# Learned estimates of DFT results for real and hypothetical materials (not simulated directly)

* CsBi2Br2Cl9 (C2/c): ML-r²SCAN+rVV10 estimated least direct gap with spin-orbit coupling 2.23 eV